Machine-learning estimates, not calculations

| Formula | Theory | Remark | Result |
|---|---|---|---|
| TiNiSn(110)/Pb3O4(110) stack | estimated r²SCAN+rVV10 | - | separation work 1.95 J/m2 |
| TaGe2(10-10)/ZnGeAs2(110) stack | estimated r²SCAN+rVV10 | this method failed a lab check: work of separation | separation work 1.59 J/m2 |
| cubic CuI(110)/Tb2O2Te(103) stack | estimated r²SCAN+rVV10 | - | separation work 0.56 J/m2 |
| AuSn4(001)/BAs(111)A stack | estimated r²SCAN+rVV10 | this method failed a lab check: work of separation | separation work 1.55 J/m2 |
| Pm-3m LaZn(100) on F-43m GaAs(100) | estimated r²SCAN+rVV10 | this method failed a lab check: work of separation | separation work 2.35 J/m2 |
| Pm-3m LaCd(100) on P-421c Pd4Se(001) | estimated r²SCAN+rVV10 | - | separation work 4.22 J/m2 |
| CuZn(110) deposited on calcium hexaboride-structured YB6(111) | estimated r²SCAN+rVV10 | this method has passed no lab check, and failed one on pairs that react | ideal work of separation (W_sep) 1.76 J/m2 |
| ZrSiSe(001)/PrOI(001) stack | estimated r²SCAN+rVV10 | this method failed a lab check: work of separation | separation work 0.22 J/m2 |
| YMg(100)/Ba3SiO5(110) stack | estimated r²SCAN+rVV10 | this method failed a lab check: work of separation | separation work 1.66 J/m2 |
| Ti(10-10)/Ti2C(100) stack | estimated r²SCAN+rVV10 | - | separation work 3.8 J/m2 |
| P-3m1 PdTe2(0001) on Pbcn W2C(101) | estimated r²SCAN+rVV10 | - | separation work 2.66 J/m2 |
| Fe(110) deposited on ZrO2(101) (tetragonal zirconia type) | estimated r²SCAN+rVV10 | this method failed a lab check: a work of adhesion's change between two substrates | ideal work of separation (W_sep) 1.78 J/m2 |
| R-3m RbLaO2(10-14) on Pnma Sb2Se3(100) | estimated r²SCAN+rVV10 | - | separation work 0.36 J/m2 |
| P63/mmc Ti3AlC2(0001) on Fm-3m SrO(100) | estimated r²SCAN+rVV10 | this method failed a lab check: work of separation | separation work 0.87 J/m2 |
| ZnAs(010)/SrCN2(01-12) stack | estimated r²SCAN+rVV10 | - | separation work 0.63 J/m2 |
| In(101)/Ti2AlN(10-10) stack | estimated r²SCAN+rVV10 | - | separation work 1.7 J/m2 |